At the ML-r2SCAN meta-GGA level, the (010) facet of AlGa3Sb3As (space group Pmn21) shows a surface energy σ of 0.49 J m⁻².

At the ML-r2SCAN+rVV10 with HSE06 band edges level, a manganese-on-indium substitution in SrIn2Se4 (space group Fddd) (in the growth that favours it most) (remark: further charges may be stable) shows a formation energy (EF = Eg/2) of 0.34 eV.

At the ML-r2SCAN+rVV10 with HSE06 band edges level, monolayer α-In2Se3 (tetrahedral In down) on Cd(10-10) (remark: this method failed a lab check) shows an n-type Schottky barrier height of 0.15 eV.

According to ML-GGA-PBEsol, the (10-11) facet of Re5Al3P (space group P63/mcm) has an E_vac − EF of 4.66 eV.